Machine-learning estimates for materials that may not exist:

Within ML-r2SCAN, melt-quenched amorphous Si26.4Mg10.6Ti2.4O45.4N15.1 (remark: a learned potential made the glass) is found to have a predicted gap with tail states of 2.5 eV.
Sr12Te5N2 (C2/m, #12) was studied in ML-r2SCAN, where its predicted band gap equals 0.0 eV.
Within ML-HSE06, TiCoBi (F-43m, #216) is found to have a predicted band gap of 1.4 eV.
Within ML-r2SCAN, GaTi4Ge2SbO16 (P1, #1) is found to have a static permittivity of 25.
LuGa3(BO3)4 (P2/c, #13) was studied in ML-r²SCAN+rVV10, where its shear modulus equals 87 GPa.
Ti4W6O25 (Pbcn, #60) was studied in ML-r²SCAN+U, where its shear modulus equals 30 GPa.
Within ML-r²SCAN+rVV10, melt-quenched amorphous Ge-Zn-In-O (cation ratio Ge:Zn:In = 48:44:8) (remark: a learned potential made the glass) is found to have a density of 5.0 g/cm³.
melt-quenched amorphous gallium-germanium-selenium-sulfur (8 at.% Ga, 34 at.% Ge, 23 at.% Se and 35 at.% S) was studied in ML-HSE06 (remark: a learned potential made the glass), where its predicted gap without tail states equals 2.4 eV.
Mg8ZrSc7TiFe7 (P-62m) was studied in ML-r2SCAN, where its energy of formation equals 0.0 eV/atom.
Na2IrN (P3_112, #151) was studied in ML-r2SCAN, where its mean linear thermal expansion at 300 K equals 18 ppm/K.
Within ML-r²SCAN+rVV10, an isolated Ir solute atom in Sb (antimony) (R-3m, #166) is found to have a heat of solution from its element of 0.8 eV.
Within ML-r2SCAN, Al3FeSi4GeAu3 (Cm) is found to have a predicted band gap of 0.0 eV.